Surrogate-model predictions

{"formula": "Ca(111) coating on Sn-terminated CaSnO3(010)", "xc": "estimated r²SCAN+rVV10", "remark": "this method failed a lab check: a work of adhesion's change between two substrates", "work of separation [J/m²]": 3.3}
{"formula": "rhombohedral KLaO2(10-14) deposited on orthorhombic Bi2TeO6(010)", "xc": "estimated r²SCAN+rVV10", "work of separation [J/m²]": 1.3}
{"formula": "hexagonal Cd(0001) deposited on hexagonal Ti5Si3(10-10)", "xc": "estimated r²SCAN+rVV10", "work of separation [J/m²]": 2.3}
{"formula": "cubic RuGe(110) deposited on trigonal SiO2(01-11)", "xc": "estimated r²SCAN+rVV10", "work of separation [J/m²]": 1.2}
{"formula": "hexagonal NbGe2(0001) deposited on cubic TiC(100)", "xc": "estimated r²SCAN+rVV10", "work of separation [J/m²]": 2.3}
{"formula": "Zr(0001) coating on NiGe(011)", "xc": "estimated r²SCAN+rVV10", "remark": "this method has passed no lab check, and failed one on pairs that react", "work of separation [J/m²]": 3.8}
{"formula": "orthorhombic CaAg(010) deposited on rhombohedral NaRhO2(10-14)", "xc": "estimated r²SCAN+rVV10", "remark": "this method failed a lab check: work of separation", "work of separation [J/m²]": 1.8}
{"formula": "hexagonal ZrTe(11-20) deposited on hexagonal Sc5Ge3(0001)", "xc": "estimated r²SCAN+rVV10", "work of separation [J/m²]": 2}
{"formula": "hexagonal TiSe(10-10) deposited on tetragonal Ag2BaGeS4(001)", "xc": "estimated r²SCAN+rVV10", "remark": "this method failed a lab check: work of separation", "work of separation [J/m²]": 1.1}
{"formula": "cubic ScNi2(110) deposited on cubic Li3NbO4(110)", "xc": "estimated r²SCAN+rVV10", "remark": "this method failed a lab check: work of separation", "work of separation [J/m²]": 1.7}
{"formula": "I4/mcm W5Si3(110) on Cmcm ScGe(001)", "xc": "estimated r²SCAN+rVV10", "work of separation [J/m²]": 3}
{"formula": "tetragonal MoO2(100) deposited on cubic Bi2Ir2O7(100)", "xc": "estimated r²SCAN+rVV10", "work of separation [J/m²]": 1.1}